Estimated by a model fitted to DFT

ML-estimated r2SCAN+rVV10 gives the tetragonal Mo2B(101)/tetragonal Ti2N(111) interface a work of separation of 4.22 J/m².

ML-estimated r2SCAN+rVV10 gives the MAX-phase Ti2AlN(10-10)/rhombohedral Y6WO12(11-20) interface (remark: this method failed a lab check: work of separation) a work of separation of 1.06 J/m².

ML-estimated r2SCAN+rVV10 gives Fm-3m RbCl(110) on Pm-3m TlBr(110) a work of separation of 0.34 J/m².

ML-estimated r2SCAN+rVV10 gives the tetragonal CuAl2(211)/fcc Co(100) interface a work of separation of 4.18 J/m².

ML-estimated r2SCAN+rVV10 predicts that P63/mmc La(0001) on P-6m2 LiPd(0001) has a work of separation of 3.32 J/m².

ML-estimated r2SCAN+rVV10 predicts that P-3m1 PdTe2(0001) on P63/mmc PtSn(10-11) has a work of separation of 1.45 J/m².

ML-estimated r2SCAN+rVV10 gives the D03 Fe3Al(100)/chalcopyrite MgGeAs2(110) interface (remark: this method failed a lab check: work of separation) a work of separation of 2.28 J/m².

ML-estimated r2SCAN+rVV10 gives Cmcm YGe(111) on Pm-3m CuAu3(100) a work of separation of 2.49 J/m².